Output of a DFT surrogate for materials that may not exist (not first-principles results).

When Si on Ga's site in CuGa2AsS2 [I-4m2] is calculated with ML-r²SCAN with HSE06 band edges (remark: further charges may be stable), the (0/+1) defect level above the top of the valence band is 1.1 eV.

We ran ML-r²SCAN with HSE06 band edges on a cerium-for-lanthanum substitution (Ce_La) in BaLa2ZnS5 [I4/mcm] (remark: further charges may be stable) and found that its (0/+1) defect level above the top of the valence band is 0.9 eV.

When Br on Te's site in Ag2CdGeTe2Se2 [C2] is calculated with ML-HSE06 (remark: further charges may be stable), the (0/+1) defect level above the top of the valence band is 0.8 eV.

When a silver-on-sulfur antisite (Ag_S) in AgNbS3 [P3_1] is calculated with ML-HSE06 (remark: further charges may be stable), the (0/+1) defect level above the top of the valence band is 0.9 eV.

We ran ML-DD-RSH-CAM on a germanium-on-gallium antisite (Ge_Ga) in Ga4GeO8 [Pm] (remark: further charges may be stable) and found that its (0/+1) defect level above the top of the valence band is 5.7 eV.

We ran ML-r²SCAN with HSE06 band edges on Zr on Tb's site in TbBi2O4Br [P4/mmm] (remark: further charges may be stable; 4f levels left out) and found that its (0/+1) defect level above the top of the valence band is 2.3 eV.

When La on Mg's site in Li2MgBr4 [Cmmm] is calculated with ML-HSE06 (remark: further charges may be stable), the (0/+1) defect level above the top of the valence band is 4.7 eV.

We ran ML-DD-RSH-CAM on a vacancy on the oxygen sublattice (V_O) in C15H16INORu [P-1] (remark: further charges may be stable) and found that its (0/+1) defect level above the top of the valence band is 1.3 eV.

When hydrogen in an interstitial position (H_i) in vanadium(V) oxide [Pnma] is calculated with ML-r²SCAN+rVV10 with HSE06 band edges (remark: further charges may be stable), the (0/+1) defect level above the top of the valence band is 2.7 eV.

We ran ML-DD-RSH-CAM on the iridium self-interstitial (Ir_i) in KIrSeS [P-3m1] (remark: further charges may be stable) and found that its (0/+1) defect level above the top of the valence band is 0.8 eV.

When a vacancy on the oxygen sublattice (V_O) in LaEu2Ta3O12 [Cc] is calculated with ML-r²SCAN with HSE06 band edges (remark: further charges may be stable), the (0/+1) defect level above the top of the valence band is 3.1 eV.

We ran ML-HSE06 on interstitial O in K3ZnCuCO6 [R3] (remark: further charges may be stable) and found that its (0/+1) defect level above the top of the valence band is 0.4 eV.

When a fluorine-for-oxygen substitution (F_O) in MgSn2O5 [Cmcm] is calculated with ML-HSE06 (remark: further charges may be stable), the (0/+1) defect level above the top of the valence band is 3.6 eV.

When As vacancy in BeZnSi2As4 [I-4] is calculated with ML-DD-RSH-CAM (remark: further charges may be stable), the (0/+1) defect level above the top of the valence band is 0.5 eV.

When N on O's site in Ba3Te2O9 [P63/mmc] is calculated with ML-HSE06 (remark: further charges may be stable), the (0/+1) defect level above the top of the valence band is 0.9 eV.

When hydrogen in an interstitial position (H_i) in La2Pd2O5 [P4_2/m] is calculated with ML-HSE06 (remark: further charges may be stable), the (0/+1) defect level above the top of the valence band is 2.3 eV.

When a technetium-for-molybdenum substitution (Tc_Mo) in molybdenum sulfide selenide [P-3m1] is calculated with ML-r²SCAN+rVV10 with HSE06 band edges (remark: further charges may be stable), the (0/+1) defect level above the top of the valence band is 0.8 eV.

We ran ML-r²SCAN with HSE06 band edges on a nitrogen-for-oxygen substitution (N_O) in BaHf(PO4)2 [C2/m] (remark: further charges may be stable) and found that its (0/+1) defect level above the top of the valence band is 1.3 eV.

When a bismuth-for-tellurium substitution (Bi_Te) in HgCdTe2 [P3m1] is calculated with ML-HSE06 (remark: further charges may be stable), the (0/+1) defect level above the top of the valence band is 0.2 eV.

We ran ML-r²SCAN with HSE06 band edges on C vacancy in Ra3Co(CN)3 [P63/m] (remark: further charges may be stable) and found that its (0/+1) defect level above the top of the valence band is 0.3 eV.

We ran ML-r²SCAN+rVV10 with HSE06 band edges on a vacancy on the nitrogen sublattice (V_N) in C6H4N4O3Mg [P2_1/c] (remark: further charges may be stable) and found that its (0/+1) defect level above the top of the valence band is 3.3 eV.

We ran ML-r²SCAN with HSE06 band edges on a fluorine-for-oxygen substitution (F_O) in Ag2CdO4 [I4_1/a] (remark: further charges may be stable) and found that its (0/+1) defect level above the top of the valence band is 1.7 eV.

We ran ML-r²SCAN with HSE06 band edges on a vacancy on the oxygen sublattice (V_O) in tricalcium diborate [P-1] (remark: further charges may be stable) and found that its (0/+1) defect level above the top of the valence band is 3.4 eV.